C₈H₂₄Cl₂Br₂O [P1̄] was studied in ML-r2SCAN+rVV10, where its electron effective mass equals 1.35 electron masses.

The (100) face of magnesium beryllium telluride (MgBe₇Te₈) [P2₁3] was studied in ML-r2SCAN+rVV10, where its surface energy equals 0.53 J/m².